Crystal & Space group & Case & Theory & Remark & Result \\
\hline
Nd-Mn-Pd-Pb compound NdMnPdPb & Pm$\bar{3}$ & (221)-oriented surface & ML-r2SCAN meta-GGA & - & surface energy 0.96 J/m2 \\
junction between AgTaO$_{3}$ and PbHf$_{x}$Sn$_{1-x}$O$_{3}$ (x = 0.25), coherently strained to (001)-oriented NdScO$_{3}$ & - & - & an ML model of a dielectric-dependent hybrid + spin-orbit coupling & this method failed a lab check & conduction band offset of the second layer with respect to the first layer 0.17 eV \\